Surrogate-model predictions

[estimated HSE06 hybrid DFT] monoclinic HfO2 (P21/c, #14), defect pair of the lithium interstitial and the lithium interstitial: E_bind (E_F at the CBM, positive means attraction) = 0.21 eV
[surrogate HSE06 hybrid DFT] Cu2O (Pn-3m, #224), defect pair of the manganese interstitial and substitutional aluminum on the copper site: E_bind (Al_Cu[0] + Mn_i[0] ⇌ (Al_Cu-Mn_i)[0], positive means attraction) = 0.46 eV
[surrogate HSE06 hybrid DFT] zincblende GaAs (F-43m, #216), defect pair of the nitrogen interstitial and substitutional tin on the gallium site: E_bind (E_F at the CBM, positive means attraction) = 0.54 eV
[ML-estimated HSE06 hybrid DFT] wurtzite AlN, defect pair of the potassium interstitial and substitutional iron on the aluminum site: E_bind (E_F at the VBM, positive means attraction) = -0.21 eV
[ML-estimated HSE06 hybrid DFT] 4H-SiC, defect pair of substitutional magnesium on the carbon site and substitutional gallium on the silicon site: E_bind (Ga_Si[-1] + Mg_C[-2] ⇌ (Ga_Si-Mg_C)[-3], positive means attraction) = -1.4 eV
[ML-HSE06 hybrid DFT] diamond-cubic Ge (Fd-3m), Te on Ge's site next to interstitial Li: E_bind (E_F at the CBM, positive means attraction) = 0.06 eV
[ML-estimated HSE06 hybrid DFT] diamond cubic Si, defect pair of the fluorine interstitial and the cobalt interstitial: E_bind (E_F at midgap, positive means attraction) = 0.48 eV
[ML-HSE06 hybrid DFT] θ-Al2O3 (C2/m), C on O's site next to Na on Al's site: E_bind (C_O[+4] + Na_Al[-1] ⇌ (C_O-Na_Al)[+3], positive means attraction) = 5.68 eV
[surrogate HSE06 hybrid DFT] bixbyite In2O3 (Ia-3), W on In's site next to a vacancy of O: E_bind (W_In[+3] + V_O[+1] + 2 e⁻ ⇌ (W_In-V_O)[+2], positive means attraction) = 0.15 eV
[ML-HSE06 hybrid DFT] cubic CdTe, defect pair of substitutional zirconium on the cadmium site and substitutional silver on the cadmium site: E_bind (Ag_Cd[-1] + Zr_Cd[+2] ⇌ (Ag_Cd-Zr_Cd)[+1], positive means attraction) = 0.57 eV
[estimated HSE06 hybrid DFT] alpha-quartz SiO2, defect pair of the hydrogen interstitial and substitutional zinc on the silicon site: E_bind (Zn_Si[0] + H_i[+1] ⇌ (Zn_Si-H_i)[+1], positive means attraction) = 1.26 eV
[ML-estimated HSE06 hybrid DFT] β-Si3N4, defect pair of a native nitrogen interstitial and substitutional tantalum on the silicon site: E_bind (Ta_Si[0] + N_i[-2] ⇌ (Ta_Si-N_i)[-2], positive means attraction) = 3.06 eV
[surrogate HSE06 hybrid DFT] rhombohedral LaAlO3 (R-3c), Ca on La's site next to Li on Al's site: E_bind (Ca_La[-1] + Li_Al[-2] ⇌ (Ca_La-Li_Al)[-3], positive means attraction) = -0.27 eV
[ML-predicted HSE06 hybrid DFT] C (Fd-3m), Au on C's site next to Ge on C's site: E_bind (neutral pair from neutral constituents, positive means attraction) = 1.23 eV
[ML-predicted HSE06 hybrid DFT] wurtzite GaN, defect pair of a native gallium interstitial and substitutional fluorine on the nitrogen site: E_bind (F_N[+2] + Ga_i[+3] ⇌ (F_N-Ga_i)[+5], positive means attraction) = -2.47 eV
[estimated HSE06 hybrid DFT] MgO (Fm-3m, #225), defect pair of substitutional gallium on the magnesium site and substitutional iron on the magnesium site: E_bind (Fe_Mg[0] + Ga_Mg[+1] ⇌ (Fe_Mg-Ga_Mg)[+1], positive means attraction) = 0.09 eV